Calculated results with some random noise added

4H-SiC, Al_Si substitution next to substitutional Si on the C sublattice | approximate HSE06 | neutral binding energy: 1.18 eV
monoclinic HfO2, nearest-neighbor pair of a Li interstitial and Sc replacing a Hf atom | approximate HSE06 | binding energy of the complex formed via Sc_Hf(-1) + Li_i(+1) → Sc_Hf–Li_i(0): 0.28 eV
zinc-blende InP in F-43m, O on P's site next to Zn on In's site | approximate HSE06 | binding energy (positive if they attract) (Fermi level at the valence band's top): 0.7 eV
litharge-type SnO, In in place of one Sn atom paired with a K_Sn substitution | approximate HSE06 | binding energy evaluated at the conduction band's bottom: -0.26 eV
sinoite (Si2N2O), N at a site normally held by O adjacent to the O monovacancy | approximate HSE06 | defect-pair binding energy for N_O(0) + v_O(+2) → N_O–v_O(+2): -0.18 eV
α-Al2O3, Zn on the Al site next to the Al vacancy | approximate HSE06 (remark: Zn_Al–v_Al(+2) can rearrange into a lower defect; Zn_Al–v_Al can rearrange into a lower defect; v_Al(+3) can rearrange into a lower defect; the host may rearrange around v_Al(+3); v_Al can rearrange into a lower defect) | pair binding energy for a Fermi level at the valence band's top: -0.63 eV
wurtzite AlN, 1NN complex of the Al monovacancy with one Sc atom in place of a host Al atom | approximate HSE06 (remark: Sc_Al–v_Al can rearrange into a lower defect; v_Al can rearrange into a lower defect) | fixed-charge binding energy for Sc_Al(0) + v_Al(-3) → Sc_Al–v_Al(-3): 0.28 eV
silicon, C_Si-H_i complex | approximate HSE06 | charge-neutral pair binding energy: 1.28 eV
tetragonal SrTiO3 in I4/mcm, substitutional Mg on the Ti site and substitutional Al on the Ti site side by side | approximate HSE06 (remark: sensitive to the host's soft mode; the perfect host can distort, which the reference lacks; the host may rearrange around Al_Ti–Mg_Ti(0); the host may rearrange around Mg_Ti(0)) | binding energy (positive if they attract) (between neutral defects): 0.48 eV
zinc-blende GaAs, substitutional Si on the As sublattice next to interstitial Li | approximate HSE06 | Fermi-level-dependent binding energy at mid-gap: 0.37 eV
bixbyite In2O3 in Ia-3, Ge_In-Si_In pair | approximate HSE06 | equilibrium binding energy at the conduction band's bottom: 0.24 eV
bulk 2H-MoS2, 1NN complex of the H_i defect with N at a site normally held by S | approximate HSE06 | binding energy (positive if they attract) (N_S(-1) + H_i(+1) → N_S–H_i(0)): 2.64 eV